# Values estimated by a neural network for possibly hypothetical materials

We ran ML-DD-RSH-CAM on a substitutional zinc impurity at the indium site (ZnIn) in In2 O7 Si2 (P2₁/c) (remark: further charges may be stable) and found that its transition level above valence band (0/-1) is 2.52 eV.

When a substitutional lithium impurity at the strontium site (LiSr) in O26 Sr27 Te1 (Fm-3m) is calculated with ML-r²SCAN with HSE06 band edges (remark: further charges may be stable), the transition level above valence band (0/-1) is 0.77 eV.

We ran ML-r²SCAN with HSE06 band edges on the phosphorus self-interstitial (Pᵢ) in chalcopyrite BeSnP₂ (remark: further charges may be stable) and found that its transition level above valence band (0/-1) is 1.12 eV.

When N on O's site in AgScO2 (R-3m) is calculated with ML-r²SCAN with HSE06 band edges (remark: further charges may be stable), the transition level above valence band (0/-1) is 1.14 eV.

When P on Si's site in ZnSiAs2 (I-42d) is calculated with ML-DD-RSH-CAM (remark: further charges may be stable), the transition level above valence band (0/-1) is 1.57 eV.

We ran ML-HSE06 on a substitutional nitrogen impurity at the tellurium site (NTe) in Ac1 Na1 Te2 (Fd-3m) (remark: further charges may be stable) and found that its transition level above valence band (0/-1) is 0.37 eV.

We ran ML-r²SCAN with HSE06 band edges on a substitutional tantalum impurity at the hafnium site (TaHf) in Ba2 Hf1 O6 Ti1 (P4mm) (remark: further charges may be stable) and found that its transition level above valence band (0/-1) is 3.96 eV.

We ran ML-r²SCAN with HSE06 band edges on a substitutional silver impurity at the hafnium site (AgHf) in Hf1 O8 Sn3 (P1) (remark: further charges may be stable) and found that its transition level above valence band (0/-1) is 1.62 eV.

We ran ML-r²SCAN with HSE06 band edges on C on N's site in Hf2ON2 (P1) (remark: further charges may be stable) and found that its transition level above valence band (0/-1) is 1.26 eV.

We ran ML-HSE06 on a substitutional carbon impurity at the sulfur site (CS) in Cu1 Na1 Pu1 S3 (Cmcm) (remark: further charges may be stable) and found that its transition level above valence band (0/-1) is 0.93 eV.

When the lithium self-interstitial (Liᵢ) in Li1 O4 P1 Zn1 (P2₁/c) is calculated with ML-r²SCAN with HSE06 band edges (remark: further charges may be stable), the transition level above valence band (0/-1) is 5.34 eV.

When N on Te's site in Cu2InAlTe4 (I-4) is calculated with ML-DD-RSH-CAM (remark: further charges may be stable), the transition level above valence band (0/-1) is 0.06 eV.